# Values estimated by a neural network for known or invented materials (not calculations)

[ML-r2SCAN+rVV10] GaInAl₂Mg₂Te₆Se₂ in P2₁/c, #14, (131̄) surface plane: ionization energy = 5.66 eV
[ML-r2SCAN+rVV10] NdKS₂ in R3̄m, #166, (112̄3) surface plane (remark: 4f levels left out): ionization energy = 4.91 eV
[ML-r2SCAN] InBW₂S₁₁ in P1̄, #2, (001) surface plane: ionization energy = 5.45 eV
[ML-r2SCAN] Sr2Ca3Si2N6 in C2/c, (31-1) surface: ionization energy = 2.40 eV
[ML-r2SCAN+rVV10] Ho₂VO₈P in I4̄m2, #119, (001) surface plane (remark: 4f levels left out): ionization energy = 7.59 eV
[ML-r2SCAN+rVV10] UBa₂Tl₃S₆ in C2/m, #12, (101) surface plane: ionization energy = 4.44 eV
[ML-r2SCAN+rVV10] ZrSrO₃ in R3c, #161, (112̄0) surface plane: ionization energy = 6.10 eV
[ML-r2SCAN+rVV10] inverse perovskite Ba₃SiO, (100) surface plane: ionization energy = 1.68 eV
[ML-r2SCAN] Ti₃InTl₉O₁₂ in P2₁, #4, (001) surface plane: ionization energy = 5.05 eV
[ML-r2SCAN] LiLaO2 in I41/amd, (100) surface: ionization energy = 4.08 eV
[ML-r2SCAN] Al₃Sc₂Y₃O₁₂ in Ia3̄d, #230, (110) surface plane: ionization energy = 5.57 eV
[ML-r2SCAN] SbB2O2F5 in P1, (1-10) surface: ionization energy = 8.31 eV
[ML-r2SCAN+rVV10] NbMg₃O₅ in P1̄, #2, (100) surface plane: ionization energy = 2.84 eV
[ML-r2SCAN+rVV10] Lu(OH)2Cl in P21/m, (001) surface: ionization energy = 7.62 eV
[ML-r2SCAN] CdAu₄P₁₂ in P2₁/c, #14, (100) surface plane: ionization energy = 4.89 eV
[ML-r2SCAN] Al6AsN5 in C222, (110) surface: ionization energy = 5.58 eV
[ML-r2SCAN] InMg₅KO₇ in P2/m, #10, (001) surface plane: ionization energy = 1.66 eV
[ML-r2SCAN] HgPdF₆ in R3̄, #148, (101̄1) surface plane: ionization energy = 8.48 eV
[ML-r2SCAN] CsHgO in I4/mmm, (101) surface: ionization energy = 3.19 eV
[ML-r2SCAN+rVV10] ordered Cd₀.₅Zn₀.₅As₂ in P4₁, #76, (120) surface plane: ionization energy = 4.98 eV
[ML-r2SCAN+U] RbNi(MoO4)F in P-1, (110) surface: ionization energy = 6.21 eV
[ML-r2SCAN] GaIn4Sb5 in I-4, (120) surface: ionization energy = 4.70 eV
[ML-r2SCAN] InS₂BrO₈ in C2/m, #12, (001) surface plane: ionization energy = 7.35 eV
[ML-r2SCAN+rVV10] SrCa₂As₂ in P2₁/c, #14, (001) surface plane: ionization energy = 3.26 eV